Predictions of a model fitted to DFT for real and hypothetical materials (not first-principles results).

ML-r2SCAN with HSE06 band edges gives a N-on-Si antisite defect in orthorhombic Sr₂Si₅N₈ (Pmn2₁) (at the allowed chemical potentials that minimize its formation energy) (remark: further charges may be stable) a defect formation energy with EF halfway between the VBM and CBM of 7.71 eV.
an ML model of the study of a defect (r2SCAN, against HSE06's band edges) predicts that interstitial Ca in rhombohedral IrY₃O₆ (R3̄) (remark: further charges may be stable) has an E_f(defect) at EF = (EV + EC)/2 for the most favorable chemical potentials of 3.82 eV.